# Output of a DFT surrogate (not calculations)

* AlGe2Se4 (Fd-3m, No. 227), (1 1 1)-oriented surface: ML-r²SCAN surface energy 0.11 J/m²
* Ta5Ni8 intermetallic (R-3m, No. 166), (10-17)-oriented surface: ML-r²SCAN surface energy 2.69 J/m²
* Sr3Bi5 intermetallic (I4/m, No. 87), (0 0 1)-oriented surface: ML-r²SCAN surface energy 0.39 J/m²
* Ba6Sb2P (P21/c, No. 14), (0 1 0)-oriented surface: ML-r2SCAN+rVV10 surface energy 0.48 J/m²